Machine-learning estimates (not simulated directly)

ML-r²SCAN run on Zr₂SnSi₃ (No. 59) finished: rigidity modulus = 81 GPa
ML-r²SCAN+rVV10 run on CaLaGa₃ (No. 63) finished: rigidity modulus = 41 GPa
ML-r²SCAN run on Zn₂Ga₃ (No. 99) finished: rigidity modulus = 17 GPa
ML-r²SCAN run on Ta₂MnNi₆Ga₃ (No. 139) finished: rigidity modulus = 50 GPa